Estimates, from a fitted model

Table. ML-estimated enthalpy of formation from the elements [eV per atom].
ITeTm | -1.55
Lu7Te10 | -1.47
O11Ti4Y2 | -3.52
Br4K2Te | -1.28
Nb3I7 (space group Cmce) | -0.61
Ag2Se3 | -0.07
AlLa2Ta | -0.18
Y0.9Al0.1N | -1.84
TaC0.2376Al0.7524 | -0.46
CaIn3 (space group I-4m2) | -0.41
Cu2Zn (space group Fd-3m) | -0.10
Ag3MoN3 | 0.20
C3Li | 0.05
IrI3 (iridium(III) iodide) | -0.22
NaOTl | -1.06
CuGeLu | -0.64